Estimates from a network trained on simulations (not first-principles results):

Crystal  Theory  Remark  Formation energy [eV/atom]
a-Si₀.₇₅Y₀.₁₆Al₀.₀₉O₁.₀₁₇N₀.₅₇₂  ML-r²SCAN  a learned potential made the glass  -2.32
amorphous 72.4Ga₂O₃·27.6CaO  ML-r²SCAN  a learned potential made the glass  -2.38
a-Ge₁₈Si₁₀Sb₁₈Se₅₄  ML-r2SCAN+D3  a learned potential made the glass  -0.19
amorphous Ge35Se65  ML-r2SCAN+D3  a learned potential made the glass  -0.18
amorphous 53SiO₂·22.5Al₂O₃·9.9Ta₂O₅·14.6TiO₂  ML-r²SCAN  a learned potential made the glass  -3.00
a-Ga₂₈Si₁₁Te₅₃Se₈  ML-r2SCAN+D3  a learned potential made the glass  -0.22
amorphous Si52Sc28Mg20 oxide  ML-r²SCAN  a learned potential made the glass  -3.13
a-Si₇₆As₂₄  ML-r2SCAN+D3  a learned potential made the glass  -0.38